Predictions of a model fitted to DFT (not calculations):

- MoO12Sc6 [P2/c], absolute temperature 300 K: ML-r2SCAN k_L (no isotope scattering) 4 W/m-K
- AlCd2LiS4 [I-42m]: ML-r2SCAN+rVV10 isotope-pure κ_ph at T = 300 K, averaged over directions (BTE, r2SCAN) 7 W/m-K
- Au2CuO4 [C2/c], temperature: 300: ML-r2SCAN isotope-pure κ_ph at T = 300 K, averaged over directions (BTE, r2SCAN) 19 W/m-K
- LuO3Sb [P21/c]: ML-r2SCAN isotope-pure κ_ph at T = 300 K, averaged over directions (BTE, r2SCAN) 3.0 W/m-K
- Li2MnS3 [C2/m], absolute temperature 300 K: ML-r2SCAN k_L (no isotope scattering) 4 W/m-K
- Hf3MoO8 [P2]: ML-r2SCAN isotope-pure κ_ph at T = 300 K, averaged over directions (BTE, r2SCAN) 10 W/m-K
- Cu2Fe12GaO20 [P-1], absolute temperature 300 K: ML-r2SCAN+U k_L (no isotope scattering) 8 W/m-K
- Ac3Dy3La2S12 [P1], absolute temperature 300 K: ML-r2SCAN k_L (no isotope scattering) 1.5 W/m-K
- CuIn2PSe2 [I-4m2]: ML-r2SCAN isotope-pure κ_ph at T = 300 K, averaged over directions (BTE, r2SCAN) 9 W/m-K
- CrCuF5 [C2/c], absolute temperature 300 K: ML-r2SCAN+U k_L (no isotope scattering) 2.7 W/m-K
- Cu2O3Sn [Cm]: ML-r2SCAN isotope-pure κ_ph at T = 300 K, averaged over directions (BTE, r2SCAN) 8 W/m-K
- Bi2In4Se9 [P-3c1], absolute temperature 300 K: ML-r2SCAN k_L (no isotope scattering) 1.0 W/m-K
- CdLiPS4 [I-4]: ML-r2SCAN+rVV10 isotope-pure κ_ph at T = 300 K, averaged over directions (BTE, r2SCAN) 2.7 W/m-K
- AgKO4Y2 [P-3m1], absolute temperature 300 K: ML-r2SCAN k_L (no isotope scattering) 9 W/m-K
- MgTiNi2Bi2 [I-42d]: ML-r2SCAN isotope-pure κ_ph at T = 300 K, averaged over directions (BTE, r2SCAN) 7 W/m-K
- LaRbS4Si [Pnma], absolute temperature 300 K: ML-r2SCAN+rVV10 k_L (no isotope scattering) 0.8 W/m-K
- Ac2CoO6Zn [R-3], absolute temperature 300 K: ML-r2SCAN+U k_L (no isotope scattering) 2.4 W/m-K
- Al2BeN4Sn [Pc], temperature: 300: ML-r2SCAN+rVV10 isotope-pure κ_ph at T = 300 K, averaged over directions (BTE, r2SCAN) 44 W/m-K
- Mn2NO7V [P63], absolute temperature 300 K: ML-r2SCAN+U k_L (no isotope scattering) 3.0 W/m-K
- CuLaS2SeSn [Cmcm], temperature: 300: ML-r2SCAN isotope-pure κ_ph at T = 300 K, averaged over directions (BTE, r2SCAN) 0.9 W/m-K
- BBaO4Sb [Pnma]: ML-r2SCAN isotope-pure κ_ph at T = 300 K, averaged over directions (BTE, r2SCAN) 2.3 W/m-K
- AuSbS2 [R3], at 300 K: ML-r2SCAN+rVV10 k_L (no isotope scattering) 0.7 W/m-K
- ScInHfS5 [I41/amd]: ML-r2SCAN+rVV10 isotope-pure κ_ph at T = 300 K, averaged over directions (BTE, r2SCAN) 4 W/m-K
- GaIn11O48W12 [Cmmm], temperature: 300: ML-r2SCAN isotope-pure κ_ph at T = 300 K, averaged over directions (BTE, r2SCAN) 10 W/m-K
- Nd2B2Se5 [P-1], at 300 K: ML-r2SCAN k_L (no isotope scattering) 1.1 W/m-K
- Cr2NaO8Y [I-4], absolute temperature 300 K: ML-r2SCAN k_L (no isotope scattering) 2.5 W/m-K
- CaPb3Se4 [Cmmm], absolute temperature 300 K: ML-r2SCAN+rVV10 k_L (no isotope scattering) 1.6 W/m-K
- BeSeTe2Zn2 [P21], absolute temperature 300 K: ML-r2SCAN+rVV10 k_L (no isotope scattering) 12 W/m-K
- AsCs2Tl [Amm2], absolute temperature 300 K: ML-r2SCAN+rVV10 k_L (no isotope scattering) 0.4 W/m-K
- dimagnesium silicate (Mg2SiO4) [P4122], temperature: 300: ML-r2SCAN+rVV10 isotope-pure κ_ph at T = 300 K, averaged over directions (BTE, r2SCAN) 24 W/m-K
- Al2CrO6Sc [P1], absolute temperature 300 K: ML-r2SCAN+U k_L (no isotope scattering) 17 W/m-K
- Cl3O12Y [P63/m], temperature: 300: ML-r2SCAN isotope-pure κ_ph at T = 300 K, averaged over directions (BTE, r2SCAN) 1.0 W/m-K